Machine-learning estimates, not calculations

compound  functional  remark  work per unit area to separate the interface into two free surfaces [J m-2]
orthorhombic CaPtO3(110) covered by rhombohedral LaCuO3(01-12)  surrogate r²SCAN+rVV10  this method failed a lab check: work of separation  2.02
Fm-3m Ag(110) on Im-3m Fe(110)  surrogate r²SCAN+rVV10  -  2.74
hexagonal YCu5(0001) covered by cubic YB6(111)  surrogate r²SCAN+rVV10  -  2.73
trigonal SiO2(10-11) covered by cubic IrAs3(110)  surrogate r²SCAN+rVV10  -  1.4
orthorhombic LaGaO3(001) covered by cubic NiAl(110)  surrogate r²SCAN+rVV10  this method failed a lab check: work of separation  1.47
Pnma Cr3C2(101) on Fm-3m Ir(100)  surrogate r²SCAN+rVV10  -  5.63
tetragonal ZnSnAs2(110) covered by orthorhombic CsS(101)  surrogate r²SCAN+rVV10  -  0.42
cubic Pb(111) covered by orthorhombic CaTi2O4(010)  surrogate r²SCAN+rVV10  -  1.25
Pnma HfSi(210) on I-42m NiSi3P4(100)  surrogate r²SCAN+rVV10  this method failed a lab check: work of separation  2.04
rhombohedral B6O(01-12) covered by trigonal PbSb2O6(10-11)  surrogate r²SCAN+rVV10  -  3.03
cubic LaNi2(111) covered by cubic PdCu3(100)  surrogate r²SCAN+rVV10  -  2.94
cubic RuAl(110) covered by cubic Na(110)  surrogate r²SCAN+rVV10  -  1.45
orthorhombic Bi2GeO5(100) covered by tetragonal SrMoO4(001)  surrogate r²SCAN+rVV10  -  1.07
cubic MgIn2S4(100) covered by cubic Ge(100)  surrogate r²SCAN+rVV10  -  1.13
tetragonal HgCdTe2(112) [zincblende (110)] covered by hexagonal WC(10-10)  surrogate r²SCAN+rVV10  this method failed a lab check: work of separation  0.84
cubic PtIn2(110) covered by cubic Nb3Au(110)  surrogate r²SCAN+rVV10  -  3.18